| compound | theory | remark | electron barrier from the first layer into the second [eV] |
|---|---|---|---|
| In0.6875Al0.3125P/GaAs0.5P0.5 heterostructure (substrate: GaAs0.5625P0.4375(001)) | ML-HSE06 with spin–orbit coupling | this method failed a lab check | 0.20 |
| InAs0.9375Sb0.0625/Al0.8125Ga0.1875As0.375Sb0.625 heterostructure (substrate: InP(001)) | ML-HSE06 with spin–orbit coupling | this method failed a lab check | 1.15 |
| Si0.96875Sn0.03125/In0.25Ga0.75As heterostructure (substrate: InP(001)) | ML-HSE06 with spin–orbit coupling | this method failed a lab check | 0.21 |
| InAs0.0625P0.9375/In0.5Al0.5As0.75Sb0.25 heterostructure (substrate: Si(110)) | ML-HSE06 with spin–orbit coupling | this method failed a lab check | 0.05 |
| AlSb/Ga0.75Al0.25As heterostructure (substrate: Zn0.5625Mg0.4375Te(001)) | ML-HSE06 with spin–orbit coupling | this method failed a lab check | -1.06 |
| Hg0.375Zn0.625Te/InSb heterostructure (substrate: CdSe0.75Te0.25(001)) | ML-HSE06 with spin–orbit coupling | this method failed a lab check | -0.18 |
| Al0.75Ga0.25As/In0.375Al0.625P heterostructure (substrate: GaAs(001)) | ML-HSE06 with spin–orbit coupling | this method failed a lab check | -0.22 |
| In0.375Ga0.625As/InP heterostructure (substrate: GaP(110)) | ML-HSE06 with spin–orbit coupling | this method failed a lab check | -0.02 |
| Al0.125Ga0.875As0.5625P0.4375/AlAs0.375Sb0.625 heterostructure (substrate: GaAs(001)) | ML-HSE06 with spin–orbit coupling | this method failed a lab check | -0.28 |
| In0.5625Al0.4375As0.375P0.625/In0.1875Al0.3125Ga0.5As heterostructure (substrate: GaAs(001)) | ML-HSE06 with spin–orbit coupling | this method failed a lab check | -0.11 |
| Hg0.125Zn0.5625Cd0.3125Se0.4375Te0.5625/Zn0.0625Cd0.9375Se heterostructure (substrate: GaAs(001)) | ML-HSE06 with spin–orbit coupling | this method failed a lab check | -0.57 |
| In0.875Ga0.125As/Al0.25Ga0.75As0.125Sb0.875 heterostructure (substrate: InAs(110)) | ML-HSE06 with spin–orbit coupling | this method failed a lab check | 1.03 |
| In0.0625Al0.9375N/In0.25Al0.3125Ga0.4375N heterostructure (substrate: GaN(0001)) | ML-HSE06 with spin–orbit coupling | this method failed a lab check | -1.30 |
| ZnSe0.375Te0.625/MgS0.8125Se0.125Te0.0625 on InP(110) | ML-HSE06 with spin–orbit coupling | this method failed a lab check | 0.07 |
| In0.0625Al0.125Ga0.8125As/In0.125Ga0.875As heterostructure (substrate: GaAs(001)) | ML-HSE06 with spin–orbit coupling | this method failed a lab check | -0.17 |
| GaSb/GaAs0.0625Sb0.9375 heterostructure (substrate: InP(001)) | ML-HSE06 with spin–orbit coupling | this method failed a lab check | -0.05 |
| AlAs0.5625Sb0.4375/Al0.25Ga0.75As0.9375Sb0.0625 on InP(001) | ML-HSE06 with spin–orbit coupling | this method failed a lab check | -0.42 |
| Al0.375Ga0.625N/Mg0.3125Zn0.6875O heterostructure (substrate: GaN(0001)) | ML-HSE06 with spin–orbit coupling | this method failed a lab check | -0.39 |
| Cd0.1875Mg0.8125S/In0.0625Al0.9375As heterostructure (substrate: InP(110)) | ML-HSE06 with spin–orbit coupling | this method failed a lab check | 0.20 |
| InAs/In0.4375Al0.5625As0.1875P0.8125 heterostructure (substrate: Ge(110)) | ML-HSE06 with spin–orbit coupling | this method failed a lab check | 0.73 |
| In0.25Ga0.75As/In0.625Al0.375As0.25P0.75 heterostructure (substrate: InP(001)) | ML-HSE06 with spin–orbit coupling | this method failed a lab check | 0.62 |
| Al0.1875Ga0.8125N/In0.125Al0.4375Ga0.4375N heterostructure (substrate: InN(0001)) | ML-HSE06 with spin–orbit coupling | this method failed a lab check | 0.09 |
| In0.6875Al0.3125As0.5P0.5/In0.875Ga0.125P heterostructure (substrate: InP(001)) | ML-HSE06 with spin–orbit coupling | this method failed a lab check | -0.17 |
| In0.25Ga0.75As0.6875Sb0.3125/Al0.8125Ga0.1875As0.875Sb0.125 on InP(110) | ML-HSE06 with spin–orbit coupling | this method failed a lab check | 0.57 |
| In0.125Al0.625Ga0.25As0.25Sb0.75/Hg0.125Mg0.875S0.25Se0.4375Te0.3125 heterostructure (substrate: CdSe(001)) | ML-HSE06 with spin–orbit coupling | this method failed a lab check | -0.40 |
| Al0.625Ga0.375As/In0.25Al0.75P on AlAs(001) | ML-HSE06 with spin–orbit coupling | this method failed a lab check | -0.40 |
| Si0.84375Ge0.15625/AlAs on In0.3125Ga0.6875As(001) | ML-HSE06 with spin–orbit coupling | this method failed a lab check | 0.60 |
| In0.3125Ga0.6875As0.4375P0.5625/In0.125Al0.875As heterostructure (substrate: InP(001)) | ML-HSE06 with spin–orbit coupling | this method failed a lab check | 0.40 |
| In0.1875Al0.0625Ga0.75As/InAs0.875P0.125 heterostructure (substrate: GaAs(001)) | ML-HSE06 with spin–orbit coupling | this method failed a lab check | -0.41 |
| In0.3125Ga0.6875As0.375Sb0.625/CdSe on InAs(001) | ML-HSE06 with spin–orbit coupling | this method failed a lab check | -0.21 |
| In0.875Al0.125As/In0.1875Al0.8125As0.3125Sb0.6875 heterostructure (substrate: InP(001)) | ML-HSE06 with spin–orbit coupling | this method failed a lab check | 0.92 |
| In0.125Ga0.875As0.6875P0.3125/In0.375Ga0.625As heterostructure (substrate: In0.1875Ga0.8125As(001)) | ML-HSE06 with spin–orbit coupling | this method failed a lab check | -0.33 |